Estimates, from a fitted model

For each compound: ML-estimated lattice constant a [Å]; ML-estimated formation enthalpy [eV/atom]
Cs₃CrCl₇ [P4/mbm] is 10.07 -1.82
Tb₃SiCl₃ [I4₁32] is 10.30 -1.87
Sr2Hf1.24Ti0.76O6 [Pm-3m] is 4.413 -3.60
BaLuFeCuS₅ [P4mm] is 6.35 -1.45
Ba₂S₆Pt [P4₂/nmc] is 7.45 -1.25
Ca₂BISb₂ [R3̄m] is 6.111 -0.81
Au0.98Ge0.02 [Fm-3m] is 6.173 0.02
Si₂Ir [P6₃/mmc] is 4.815 -0.49
Ce₂Si₁₅Ru₃ [P6₃/mcm] is 7.86 -0.47
Si₂Ni₂Se [I4/mmm] is 3.829 -0.44
FeGe₀.₈Si₀.₂ [P6/mmm] is 5.214 -0.16
LiAl(CN)₄ [P4̄3m] is 6.255 -0.16
Ag₂InSi₄O₁₀F [I4/m] is 9.58 -2.49
CeTm₂Ir₃ [P6/mmm] is 5.297 -0.88
Pr₃TiBi₅ [P6₃/mcm] is 9.50 -0.88
Na2Mn2S3O12 [P213] is 9.27 -1.93
Li₂Mg₃.₆₁Ni₀.₃₉O₈ [Fd3̄m] is 8.68 -2.14
K2CeAs2 [P-3m1] is 5.232 -0.97
FeSe₀.₉₄S₀.₀₆ [P4/nmm] is 3.848 -0.37
η-Ti₄Ni₂N is 11.69 -0.84
Zr₁₁P₃SiMo [R3̄c] is 9.22 -0.91
Nb₃.₄₈Pt₀.₅₂ [Pm3̄n] is 5.187 -0.23
Rb2HgSiTe4 [I-42m] is 9.00 -0.63
CuBaSO [R3m] is 4.615 -1.68